Estimates, from a fitted model

# ML-estimated modulus of compression [GPa]
V2SiC (No. 194): 210
NaI3: 8.5
CdC2N1.9O0.1: 17.7
Ni0.2Rh0.8: 247
Ru2Mn0.97Zn0.03Si: 248
Dy0.3Gd0.7MnO3: 169
Fe2.01SiO1.96F4.04H0.43: 77
NbRb2O3 (No. 12): 44.2
MgTiS3: 68
Ag2In12ZnS20: 65
FeYb3F12: 76
SnHf2Ge (No. 194): 128
Eu0.97K0.03Mn2As2: 47.2
Tm2Zr2O7: 169
Ba0.94K0.06Fe2As2: 66
SrCCl3: 27.0